Surrogate-model predictions

{"compound": "cubic TmAu(100) grown on tetragonal CoPt(001)", "method": "estimated r²SCAN+rVV10", "work of separation [J/m²]": 4.02}
{"compound": "orthorhombic CaAg(001) grown on tetragonal NiF2(100)", "method": "estimated r²SCAN+rVV10", "remark": "this method failed a lab check: work of separation", "work of separation [J/m²]": 0.82}
{"compound": "cubic ZnS(110) grown on orthorhombic LaRhO3(100)", "method": "estimated r²SCAN+rVV10", "work of separation [J/m²]": 1.69}
{"compound": "I-42d ZnGeAs2(110) on Pnma CaZrO3(100)", "method": "estimated r²SCAN+rVV10", "work of separation [J/m²]": 1.2}
{"compound": "α-Co2Si(001) grown on rhombohedral Sb(0001)", "method": "estimated r²SCAN+rVV10", "work of separation [J/m²]": 1.79}
{"compound": "bct In(001) grown on cubic SrHg(110)", "method": "estimated r²SCAN+rVV10", "work of separation [J/m²]": 1.37}
{"compound": "orthorhombic VB(010) grown on orthorhombic YAlO3(100)", "method": "estimated r²SCAN+rVV10", "remark": "this method failed a lab check: work of separation", "work of separation [J/m²]": 2.51}
{"compound": "Pna21 CdP2(100) on P-31m PbSb2O6(10-12)", "method": "estimated r²SCAN+rVV10", "work of separation [J/m²]": 1.3}